# A fitted model's guesses for materials that may not exist

ML-DFT (PBEsol) run on La4Mn3O10 (I4/mmm, #139), (114) facet finished: workfunction = 3.26 eV